# ML estimates (not simulated directly)

Crystal	Symmetry	Theory	ρ(300 K) [μΩ-cm]
TiMn2GaCo6	I-4	ML-PBEsol	41